Surrogate-model predictions

At the ML-predicted r2SCAN+rVV10 level, hexagonal strontium (10-10) grown on cubic LiZn (111) shows a work of separation of 0.95 J m⁻².